Estimated by a model fitted to DFT

We ran ML-estimated r2SCAN+rVV10 on P63/mmc AuSn(10-11) on P6/mmm YbSi2(11-20) and found that its W<sub>sep</sub> is 1.75 J/m2. When the Pt(111)/ThNi<sub>2</sub>(10-11) interface is calculated with ML-estimated r2SCAN+rVV10, the W<sub>sep</sub> is 4.21 J/m2. When I4mm Pb2ZrTiO6(100) [perovskite (110)] on Fd-3m MgAl2O4(110) is calculated with ML-estimated r2SCAN+rVV10, the W<sub>sep</sub> is 2.89 J/m2. When the FeRh(110)/SrS(100) interface is calculated with ML-estimated r2SCAN+rVV10 (remark: this method failed a lab check: work of separation), the W<sub>sep</sub> is 1.4 J/m2.